Estimated by a model fitted to DFT

h-BN, first-neighbour pair formed by the Ba_B substitutional defect and the N monovacancy; ML-estimated HSE06 (remark: shallow levels aren't counted); +1/0 level, VBM-referenced: 1.47 eV
germanium, W at a site normally held by Ge paired with C at a site normally held by Ge at nearest-neighbour distance; ML-estimated HSE06; fixed-charge binding energy for C_Ge(0) + W_Ge(0) → C_Ge–W_Ge(0): 0.46 eV
HfZrO4, Ta interstitial [+5], ordered ferroelectric; ML-HSE06; migration barrier: 2.38 eV
CaF2 (Fm-3m), Mo_Ca substitutional defect paired with Y substituting for Ca at nearest-neighbour distance; ML-HSE06; binding energy (positive if they attract) (Mo_Ca(-1) + Y_Ca(+1) → Mo_Ca–Y_Ca(0)): 0.67 eV
monoclinic HfO2, Na on Hf's site next to S on O's site; ML-predicted HSE06; binding energy with pair and constituents neutral: 4.44 eV
θ-Al2O3, complex of I in place of one O atom and substitutional P on the Al sublattice; surrogate HSE06 (remark: shallow levels aren't counted); transition level above valence band (-1/-3): 6.39 eV
α-SnO, Si_Sn-Y_Sn pair; ML-predicted HSE06; binding energy, neutral complex from neutral partners: 0.18 eV
bulk 2H-WS2, nearest-neighbor pair of interstitial lithium and magnesium in place of one tungsten atom; ML-estimated HSE06 (remark: shallow levels aren't counted); transition level above valence band (0/-1): 0.11 eV
monoclinic ZrO2, Hf on the Zr sublattice with one Mo atom in place of a host Zr atom as its nearest neighbour; estimated HSE06 (remark: shallow levels aren't counted); energy of the +2/+1 transition above the valence band top: 2.72 eV
wurtzite AlN (P63mc), complex of Sn in place of one Al atom and a Cr atom at an interstitial site; estimated HSE06; stabilization energy of the pair in Sn_Al(+1) + Cr_i(+2) → Sn_Al–Cr_i(+3): -1.18 eV
wurtzite GaN (P63mc), hafnium atom occupying a gallium site paired with hafnium substituting for gallium; ML-predicted HSE06; fixed-charge binding energy for Hf_Ga(+1) + Hf_Ga(+1) → Hf_Ga–Hf_Ga(+2): -0.37 eV
bixbyite In2O3 (Ia-3), complex of substitutional Si on the O sublattice and a Cu atom at an interstitial site; surrogate HSE06; binding energy (positive if they attract) (Fermi level at the host's own trapped hole's level): -3.01 eV
cubic ZnS, P_Zn-Sb_Zn complex; estimated HSE06; binding energy of the pair in charge state 0: 0.85 eV
beta-Si3N4 (P63/m), complex of substitutional Mn on the Si site and O substituting for N at nearest-neighbour separation; ML-estimated HSE06 (remark: shallow levels aren't counted); transition level above valence band (0/-1): 2.44 eV
zinc-blende BAs, interstitial Zr atom in the 0 charge state; ML-predicted r2SCAN; hopping barrier for long-range diffusion: 2.55 eV
α-quartz SiO2, P substituting for Si adjacent to a single Nb atom replacing Si; estimated HSE06 (remark: shallow levels aren't counted); transition level for 0/-1 relative to the VBM: 6.37 eV